Estimates, from a fitted model

Columns: ML-estimated average atomic volume [Å^3]; ML-estimated enthalpy of formation [eV/atom]; ML-estimated room-temperature thermal conductivity [W/m·K]
V21Cs4Se25, 21.6, -1.00, 1.6
CrTe6O6, 19.10, -0.99, 2.2
CaO6OsSr2, 13.64, -2.52, 2.6
WMgLaBaO6, 12.88, -3.09, 2.8
NiCa, 21.7, -0.10, 47
LiPH3NO3, 9.43, -1.60, 1.2
SmNaH2P2CO7, 11.90, -2.27, 1.4
CaFe(GeO3)2, 12.04, -2.22, 3.7
MgGaAlTe4, 31.2, -0.67, 2.0
W4Ba7O19, 14.92, -2.91, 1.8
Au6S13Sr3Zn, 23.0, -0.72, 0.8
Y6SrSi3B6O24F2, 10.85, -3.44, 3.2
Ga2La2N, 21.6, -1.00, 12
Pb0.91Sn0.09S, 26.0, -0.50, 1.2
RuBi2Ti6, 18.42, -0.38, 6.4
Ca0.25Pt7Sb4Sm2.75, 20.1, -0.93, 7.5
K2Fe(SO4)F3, 14.77, -2.27, 2.1
Co10Ga17, 13.71, -0.29, 15
Cd12Sc3Yb, 22.0, -0.29, 28
RbCrF4·2H2O, 11.70, -2.05, 1.2
W3Ta2S3I12Br10, 33.7, -0.54, 0.64
Ag3Fe, 16.09, 0.17, 48
cesium orthoborate, 23.1, -2.12, 0.79
Ca2ZnB2O6, 11.07, -2.89, 2.6
Cd3Li2Ge3O10, 12.58, -1.85, 3.4
H4C3SN4O2, 10.60, -0.14, 1.9
SeC6N2F4, 13.51, -0.40, 2.1
Ru3AlCl9O3, 22.0, -1.15, 1.4
Cu2Sn2Eu2Ba2O11, 13.25, -2.45, 3.8
GaH4C6Se2OCl4, 17.79, -0.32, 1.6
Ba2LaNaO12Ti4 [I4/mcm], 12.43, -3.37, 1.7
SiAg8O6, 14.69, -0.73, 1.1